Ti(IO3)4 (P-1), interstitial Ti, in the growth that favours it most by ML-r2SCAN with HSE06 band edges (remark: further charges may be stable) -> formation energy with the Fermi level at midgap 3.01 eV
orthorhombic PrInN2 (Pmc2_1) by ML-HSE06 hybrid DFT (remark: 4f levels left out) -> predicted E_gap 1.62 eV
Mg4HgCd4Te9 (P3m1), (11-20) surface by ML-r2SCAN meta-GGA -> surface energy σ 0.29 J/m^2
monoclinic Pr6Hf4Mo2N9 (P2/m) by ML-r2SCAN, quasi-harmonic to first order -> mean linear thermal expansion coefficient at 300 K from r2SCAN 6.7 ×10⁻⁶ K⁻¹
tetragonal YOsZn5 (P4/mmm) by ML-r2SCAN meta-GGA -> formation energy per atom -0.18 eV atom⁻¹
(110)-oriented cubic PbGe26C27 surface (F-43m) by ML-r2SCAN meta-GGA -> ionisation energy 5.37 eV
melt-quenched amorphous Zr0.92Si0.08O2 by ML-r2SCAN with HSE06's shift (remark: a learned potential made the glass; this method failed a lab check) -> predicted Tauc gap 5.12 eV
orthorhombic Y3ZrSb3N2 (Pmn2_1) by ML-r2SCAN+rVV10 -> modulus of elasticity in shear 32.3 GPa